# Machine-learning estimates (not simulated directly)

a-ZrO$_2$ covered by largely disordered BeIr
functional: ML-r2SCAN
remark: a learned potential made the glass; this method failed a lab check
Φ$_m$,eff: 4.26 eV

Y3Ir on amorphous ZrO2
functional: ML-r2SCAN
remark: a learned potential made the glass; this method failed a lab check
Φ$_m$,eff: 3.56 eV